Estimated by a model fitted to DFT

With estimated r²SCAN+rVV10, we obtain for Pnnm CuSe2(001) on Pnma TiSi(210) a work of separation per unit area of 1.9 J/m^2.